Machine-learning estimates, not calculations

formula & system & method & charge-conserving binding energy for P_Si(+1) + Sb_Si(+1) → P_Si–Sb_Si(+2) [eV] \\
\hline
4H-SiC & P_Si substitutional defect directly beside Sb at a site normally held by Si & ML-predicted HSE06 & -0.43 \\